| Crystal | Space group | Theory | Remark | ω_max(Γ) [cm⁻¹] |
|---|---|---|---|---|
| ErHfN2 | P6_3/mmc | ML-r²SCAN | without LO-TO splitting | 591 |
| SnOF2 | P21 | ML-r²SCAN+rVV10 | without LO-TO splitting | 779 |
| PrBi2O4Cl | P4/mmm | ML-r²SCAN | without LO-TO splitting | 519 |
| Rb2CdSnS4 | C2/c | ML-r²SCANh | without LO-TO splitting | 383 |
| ScAl7As8 | P-4m2 | ML-r²SCANh | without LO-TO splitting | 392 |
| indium(III) iodide (InI3) | P-42_1m | ML-r²SCAN+rVV10 | without LO-TO splitting | 178 |
| Ge5Bi3 | P6_3/mcm | ML-r²SCAN+rVV10 | without LO-TO splitting | 223 |
| TlMn(SeO4)2 | P-1 | ML-r²SCAN | without LO-TO splitting | 940 |
| beta-Ca3Al2N4 | - | ML-r²SCAN | without LO-TO splitting | 756 |
| Sb3O4Cl | Cmcm | ML-r²SCAN | without LO-TO splitting | 729 |
| CdGa4P4Te | R3m | ML-r²SCAN | without LO-TO splitting | 380 |
| SrPd2Ge2 | I4/mmm | ML-r²SCAN | without LO-TO splitting | 198 |